Surrogate-model predictions

The C-on-O substitution and W at a site normally held by Hf on neighbouring sites in monoclinic HfO2 in P21/c was studied in ML-predicted HSE06, where its binding energy (positive if they attract) (C_O(-1) + W_Hf(+1) → C_O–W_Hf(0)) equals 2.81 eV. The first-neighbour pair formed by substitutional O on the C site and one Te atom in place of a host C atom in 4H-SiC was studied in ML-estimated HSE06 (remark: shallow levels aren't counted), where its CBM-referenced depth of ε(+2/0) equals 0.69 eV. Ti substituting for Ga beside a Se_N substitution in wurtzite GaN was studied in ML-estimated HSE06, where its association energy for Se_N(+1) + Ti_Ga(0) → Se_N–Ti_Ga(+1) equals 0.31 eV.